Calculated results with some random noise added

{"formula": "SiC", "sg": "F-43m", "case": "B migration by the vacancy mechanism, 3C, on Si's site, paired with a vacancy of Si, charge 0, unpaired electrons: 1", "xc": "approximate r2SCAN", "kinetic barrier to long-range diffusion (in all three dimensions) [eV]": 6.71}
{"formula": "Ta", "sg": "Im-3m", "case": "Ru on the Ta site paired with a Ta vacancy, bcc", "xc": "approximate r2SCAN", "migration barrier (in all three dimensions) [eV]": 1.82}
{"formula": "rutile GeO2", "case": "+3 state of O-site Cl with an adjacent O vacancy", "xc": "approximate r2SCAN", "remark": "The guest and the vacancy have formal charges of one sign, so they may repel, and be kept together only by the definition", "kinetic barrier to long-range diffusion (in all three dimensions) [eV]": 1.66}
{"formula": "SiGe", "case": "mobile interstitial Cu in the +1 charge state, ordered zinc-blende", "xc": "approximate HSE06", "remark": "The lowest form's or the saddle's largest moves, in the smaller cell and then in HSE06, add up to over 0.8 Å, so HSE06's value is less sure", "migration barrier (in all three dimensions) [eV]": 0.01}
{"formula": "YOF", "sg": "R-3m", "case": "Au atom at an interstitial site carrying total charge +1, rhombohedral", "xc": "approximate HSE06", "long-range migration barrier (within the (0 0 1) plane) [eV]": 1.33}
{"formula": "In2O3", "case": "interstitial Fe atom in charge state +3, bixbyite, unpaired electrons: 5", "xc": "approximate r2SCAN", "kinetic barrier to long-range diffusion (in all three dimensions) [eV]": 1.2}
{"formula": "AlN", "sg": "P63mc", "case": "interstitially diffusing Au in the -1 charge state, wurtzite", "xc": "approximate r2SCAN", "hopping barrier for long-range diffusion (within the (0 0 1) plane) [eV]": 0.6}
{"formula": "AlAs", "sg": "F-43m", "case": "He(i)^0, zinc-blende", "xc": "approximate r2SCAN", "activation energy for migration (in all three dimensions) [eV]": 0.47}
{"formula": "La2O3", "sg": "P-3m1", "case": "migration of interstitial Mo, hexagonal, charge +2", "xc": "approximate r2SCAN", "remark": "The lowest form's or the saddle's largest moves, in the smaller cell and then in HSE06, add up to over 0.8 Å, so HSE06's value is less sure; If the spin changes on the way, to 2 unpaired electrons, the barrier in r2SCAN could be as low as 2.43 eV; If the spin changes on the way, to 2 unpaired electrons, the barrier in HSE06 could be as low as 2.43 eV", "migration barrier (within the (0 0 1) plane) [eV]": 2.44}
{"formula": "zinc-blende ZnSe", "case": "Na_Zn–V_Zn pair, q = -3", "xc": "approximate r2SCAN", "remark": "The guest and the vacancy have formal charges of one sign, so they may repel, and be kept together only by the definition; In r2SCAN a form with the empty site further from the guest, or the host further rearranged, lies up to 0.2 eV below the lowest compact form; The r2SCAN search in 128 sites also met a path whose top is at only about 1.0 eV", "migration enthalpy (in all three dimensions) [eV]": 0.7}
{"formula": "Al2O3", "sg": "R-3c", "case": "silicon migration by the vacancy mechanism, corundum, on Al's site, paired with a vacancy of Al, charge -2", "xc": "approximate r2SCAN", "migration enthalpy (within the (0 0 1) plane) [eV]": 2.17}
{"formula": "ZrSiO4", "sg": "I41/amd", "case": "Ag(i) carrying total charge +1, zircon-type", "xc": "approximate r2SCAN", "migration barrier (along [0 0 1]) [eV]": 0.02}